Estimated by a model fitted to DFT

Q: What does ML-HSE06 give for the 1NN complex of a single Mo atom replacing Hf with substitutional Si on the Hf site in ferroelectric orthorhombic HfO2?
A: The binding energy (positive if they attract) (Mo_Hf(+2) + Si_Hf(+1) → Mo_Hf–Si_Hf(+3)) is 0.27 eV.

Q: What does ML-r2SCAN give for S_Si + V_Si complex in the -1 charge state in SiC (space group P63mc) (4H)?
A: The migration barrier is 4.28 eV.